Learned estimates of DFT results for materials that may not exist:

Formula & Symmetry & Theory & Hole mass [m_0] \\
\hline
Tl3BrCl2 & P-62m & ML-r²SCAN+rVV10 & 0.64 \\
Si16H13N3Te3 & R3 & ML-r²SCAN+rVV10 & 1.93 \\